# Output of a DFT surrogate for known or invented materials (not simulated directly)

Ba₂ZrSiWN₆ in P2₁ | ML-DD-r2SCANH with spin-orbit coupling | excess of the least direct gap over the band gap by DD-r2SCANH: 0.089 eV
Al4LaAs5 in P21 | ML-DD-r2SCANH with spin-orbit coupling | excess of the least direct gap over the band gap by DD-r2SCANH: 0.109 eV
Cu₂B₂O₅ in P2₁ | ML-DD-r2SCANH | excess of the least direct gap over the band gap by DD-r2SCANH: 0.041 eV
Mg₂BAlTe₄ in C2 | ML-DD-r2SCANH with spin-orbit coupling | excess of the least direct gap over the band gap by DD-r2SCANH: 0.106 eV
Be₂Al₂O₅ in Pna2₁ | ML-DD-r2SCANH | excess of the least direct gap over the band gap by DD-r2SCANH: 0.016 eV
AsON in C2 | ML-DD-r2SCANH | excess of the least direct gap over the band gap by DD-r2SCANH: 0.303 eV
Mg3PN in Pm-3m | ML-DD-r2SCANH with spin-orbit coupling | excess of the least direct gap over the band gap by DD-r2SCANH: 0.011 eV
BaEuLuBiO6 in Pc | ML-DD-r2SCANH with spin-orbit coupling | excess of the least direct gap over the band gap by DD-r2SCANH: 0.118 eV
Y₂Ge₃S₆ in C2/m | ML-DD-r2SCANH with spin-orbit coupling | excess of the least direct gap over the band gap by DD-r2SCANH: 0.070 eV
AlNbO4 in C2/c | ML-DD-r2SCANH with spin-orbit coupling | excess of the least direct gap over the band gap by DD-r2SCANH: 0.111 eV
Be₇SiN₆ in Pmm2 | ML-DD-r2SCANH with spin-orbit coupling | excess of the least direct gap over the band gap by DD-r2SCANH: 0.304 eV
ordered InTe₀.₅S₂.₅ in Pnma | ML-DD-r2SCANH with spin-orbit coupling | excess of the least direct gap over the band gap by DD-r2SCANH: 0.049 eV
Rb₂NaInCl₆ in Fm-3m | ML-DD-r2SCANH with spin-orbit coupling | excess of the least direct gap over the band gap by DD-r2SCANH: 0.000 eV
Ca₃Al₂Te₆ in R3 | ML-DD-r2SCANH with spin-orbit coupling | excess of the least direct gap over the band gap by DD-r2SCANH: 0.040 eV
Li2Ba2Mg2SiTe3 in P-3m1 | ML-DD-r2SCANH with spin-orbit coupling | excess of the least direct gap over the band gap by DD-r2SCANH: 0.724 eV
RbBTeS in Cc | ML-DD-r2SCANH with spin-orbit coupling | excess of the least direct gap over the band gap by DD-r2SCANH: 0.080 eV
Na₂O (sodium oxide) in P4₂/mnm | ML-DD-r2SCANH | excess of the least direct gap over the band gap by DD-r2SCANH: 0.009 eV
BaSrLuYbO₆ in Pc | ML-DD-r2SCANH with spin-orbit coupling | excess of the least direct gap over the band gap by DD-r2SCANH: 0.027 eV
NaLiB₂C₂ in P6₃/mmc | ML-DD-r2SCANH | excess of the least direct gap over the band gap by DD-r2SCANH: 0.253 eV
Li₅TlS₄ in P4₂/nmc | ML-DD-r2SCANH with spin-orbit coupling | excess of the least direct gap over the band gap by DD-r2SCANH: 0.005 eV
In₂NP in P-4m2 | ML-DD-r2SCANH with spin-orbit coupling | excess of the least direct gap over the band gap by DD-r2SCANH: 0.010 eV
Ba₂Sb₂O₅ in P2₁/c | ML-DD-r2SCANH with spin-orbit coupling | excess of the least direct gap over the band gap by DD-r2SCANH: 0.035 eV
HgIn₄As₄S in R3m | ML-DD-r2SCANH with spin-orbit coupling | excess of the least direct gap over the band gap by DD-r2SCANH: 0.000 eV
SrCdO₂ in Pnnm | ML-DD-r2SCANH with spin-orbit coupling | excess of the least direct gap over the band gap by DD-r2SCANH: 0.134 eV
NaInGeS4 in I-4 | ML-DD-r2SCANH with spin-orbit coupling | excess of the least direct gap over the band gap by DD-r2SCANH: 0.035 eV
Ag₃TlTaO₃F₃ in P3 | ML-DD-r2SCANH with spin-orbit coupling | excess of the least direct gap over the band gap by DD-r2SCANH: 0.387 eV
ordered K₀.₅Li₁.₅O in Fm-3m | ML-DD-r2SCANH | excess of the least direct gap over the band gap by DD-r2SCANH: 0.033 eV
Al₆In₁₀Sb₃As₁₃ in P-4m2 | ML-DD-r2SCANH with spin-orbit coupling | excess of the least direct gap over the band gap by DD-r2SCANH: 0.005 eV
Nb2H16C18O21 in Pc | ML-DD-r2SCANH with spin-orbit coupling | excess of the least direct gap over the band gap by DD-r2SCANH: 0.028 eV
Sr₂Si₅N₈ in Pmn2₁ | ML-DD-r2SCANH with spin-orbit coupling | excess of the least direct gap over the band gap by DD-r2SCANH: 0.030 eV
Y₂Te₈MoPbW in Cm | ML-DD-r2SCANH with spin-orbit coupling | excess of the least direct gap over the band gap by DD-r2SCANH: 0.080 eV
Li₂Ba₂Mg₂SiTeSe₂ in P-3m1 | ML-DD-r2SCANH with spin-orbit coupling | excess of the least direct gap over the band gap by DD-r2SCANH: 0.707 eV